Machine-learning estimates (not simulated directly)

Na2PbOsCl8 in P-1 was studied in ML-r2SCAN+rVV10, where its m$_{e}$* equals 13.7 m0.
Within ML-HSE, the Nd$_{\mathrm{Mg}}$ defect in magnesium fluoride in P4$_{2}$/mnm, #136 (remark: further charges may be stable; 4f levels left out) is found to have a (0/+1) charge transition level above the VBM of 8.29 eV.
Within ML-r2SCAN+rVV10, calcium bromide in P$\bar{6}$2m, #189 is found to have an enthalpy of formation of -2.27 eV/atom.
Within ML-RPBE, a (21$\bar{3}$0) slab of Nb$_{4}$BAs$_{3}$ in P6$_{3}$/mmc, #194 is found to have an E$_{ad}$ of N using RPBE of -1.00 eV.
Within ML-r²SCAN, amorphous Hf-O-N (N/(N+O) = 0.1) (remark: a learned potential made the glass) is found to have a static relative permittivity of 20.6.
tetragonal magnesium gallium vanadium oxide MgGaVO4 in P4_122, no. 91 was studied in ML-r2SCAN+U (remark: without LO-TO splitting), where its highest Γ-point phonon frequency equals 716 cm-1.
amorphous Si46In42Ag12 oxide was studied in ML-r2SCAN+rVV10 (remark: a learned potential made the glass), where its tensile modulus equals 81 GPa.
amorphous Hf70Ti23Ta7 oxide was studied in ML-r2SCAN with HSE06's shift (remark: a learned potential made the glass; this method failed a lab check), where its estimated Tauc optical gap equals 4.33 eV.
A (11$\bar{2}$3) slab of yttrium zinc lead oxide Y$_{2}$ZnPbO$_{6}$ in R$\bar{3}$, #148 (from the bulk band edges) was studied in ML-r²SCAN, where its ionization potential (IP) equals 6.38 eV.
Within an ML model of a learned potential, amorphous Ga–Si–Sb–Te–S (11 at.% Ga, 28 at.% Si, 20 at.% Sb, 28 at.% Te and 13 at.% S) is found to have a ρ of 4.47 g/cm^3.
Within ML-r²SCAN, (Ag,Zr)O$_{x}$-inserted amorphous SiO$_{2}$/HfO$_{2}$ (inserted cations: 75% Ag, 25% Zr) (remark: a learned potential made the glass; this method failed a lab check; the HfO2 is largely crystalline) is found to have a ΔVt of -0.843 V.
amorphous Si–Sb–Se–S (16 at.% Si, 30 at.% Sb, 6 at.% Se and 48 at.% S) was studied in an ML model of a learned potential, where its ρ equals 3.35 g/cm^3.
La2NiIrO6 in P21/c was studied in ML-r2SCAN+U, where its hole effective mass equals 3.8 m0.
A (010) slab of Ca$_{2}$VO$_{3}$N in Pnma, #62 was studied in ML-r2SCAN+rVV10, where its ionization potential (IP) equals 5.39 eV.
MnSeO in Imma, #74 was studied in ML-r2SCAN+rVV10, where its compression modulus equals 56 GPa.
Within ML-r2SCAN+rVV10 with HSE06 band edges, BaAg$_{2}$ (011) (Imma) deposited on MgAl$_{2}$O$_{4}$ (111) (Fd$\bar{3}$m), fit 3 (remark: this method failed a lab check) is found to have an n-type barrier height of 2.30 eV.